# Machine-learning estimates for possibly hypothetical materials

We ran ML-DFT-r2SCAN on LiLa2In3S8 (Cm, #8) and found that its static dielectric constant is 23.2.
We ran ML-DFT-r2SCAN on LiSn(SO4)F (P-1, #2) and found that its static dielectric constant is 14.0.
We ran ML-PBE0 on C7H6Cl3NO (P212121) and found that its static dielectric constant is 3.80.
When YSi3N5 (P212121) is calculated with ML-DFT-r2SCAN, the static dielectric constant is 14.3.
We ran ML-DFT-r2SCAN on LaZn2VN4 (I-42m, #121) and found that its static dielectric constant is 22.3.
When NiSbSe2Br (C2/m, #12) is calculated with ML-r2SCAN+rVV10 and PBEsol+U, the static dielectric constant is 31.7.
We ran ML-DFT-r2SCAN on Sc5CuSO11 (P42/mnm, #136) and found that its static dielectric constant is 20.2.
We ran ML-r2SCAN+U and HSE06 on CsLiSO4 (Pnma, #62) and found that its static dielectric constant is 6.24.
We ran ML-DFT-r2SCAN on Zn2Sn2As3P (C2, #5) and found that its static dielectric constant is 15.1.
We ran ML-r2SCANh on AlBO3 (C2/m) and found that its static dielectric constant is 7.5.
When NiNbVO6 (C2/m) is calculated with ML-r2SCAN, with HSE06's ε∞, the static dielectric constant is 25.7.
When Be2CdSnGe2Sb6 (C2/m, #12) is calculated with ML-DFT-r2SCAN, the static dielectric constant is 17.5.